{"formula": "tetragonal Au₂PdZn₃", "sg": "P4/mmm", "xc": "ML-r2SCAN", "plasma frequency ω_p [eV]": 8.29}
{"formula": "ZrO", "sg": "C2/m", "case": "neutral O vacancy, O-rich", "xc": "ML-r²SCAN+U", "ΔE_f [eV]": 6.13}
{"formula": "Pd(111)/MgF₂(101)", "xc": "ML-r²SCAN+rVV10 with HSE06 band edges", "n-type Schottky barrier [eV]": 3.94}
{"formula": "Ta2Co", "sg": "I4/mcm", "xc": "ML-PBEsol with spin–orbit coupling", "electrical resistivity at 300 K [μΩ-cm]": 55}
{"formula": "Cd impurity in HCP Co at T = 600 K", "xc": "ML-r2SCAN", "free energy of grain boundary segregation [eV]": -0.59}
{"formula": "interface of GaAsSb (Sb content 56.25%) with In₀.₆₈₇₅Ga₀.₃₁₂₅As₀.₆₈₇₅P₀.₃₁₂₅, coherently strained to (001)-oriented In₀.₈₁Al₀.₁₉As", "xc": "ML-HSE06 with spin–orbit coupling", "remark": "this method failed a lab check", "E_c(second layer) - E_c(first layer) [eV]": -0.36}
{"formula": "interface of In₀.₁₂₅Al₀.₈₇₅As₀.₅₆₂₅Sb₀.₄₃₇₅ with Hg₀.₆₈₇₅Zn₀.₃₁₂₅Se₀.₀₆₂₅Te₀.₉₃₇₅, coherently strained to (001)-oriented GaSb", "xc": "ML-HSE06 with spin–orbit coupling", "remark": "this method failed a lab check", "E_v(first layer) - E_v(second layer) [eV]": -0.33}
{"formula": "NiGeN2", "sg": "P63/mmc", "xc": "ML-r2SCAN", "remark": "without LO-TO splitting", "highest-frequency Γ mode without LO–TO splitting [1/cm]": 746}
{"formula": "amorphous Ti42Ta34As13Te11 oxide", "xc": "ML-r²SCAN+rVV10", "remark": "a learned potential made the glass", "E [GPa]": 85}
{"formula": "monoclinic Cd₄O₂₅SrTa₂V₆", "sg": "C2/c", "xc": "ML-r2SCAN", "electronic contribution to the dielectric constant from r2SCAN": 4.10}
{"formula": "cubic KNO₃", "sg": "P4₃32", "xc": "ML-PBE0", "clamped-ion dielectric permittivity ε(∞)": 2.02}
{"formula": "amorphous 51SiO₂·25GeO₂·12TiO₂·12ZnO", "xc": "ML-r2SCAN", "remark": "a learned potential made the glass", "static dielectric constant ε_0": 5.89}